## MoW7Si16O48 (C2/c, #15)
ML-r2SCAN+U+rVV10 results
FM stabilisation energy against the most favourable competing order: -1 meV per magnetic atom

## Gd6ScAl7Ga18O48 (Cm)
ML-r²SCAN results
FM stabilisation energy against the most favourable competing order: -1 meV per magnetic atom

## Pd2Ni3Li2O8 (Cmc21, #36)
ML-r2SCAN+U+rVV10 results
FM stabilisation energy against the most favourable competing order: -21 meV per magnetic atom

## ReMnY2N4 (Pmma, #51)
ML-r²SCAN results
FM stabilisation energy against the most favourable competing order: -158 meV per magnetic atom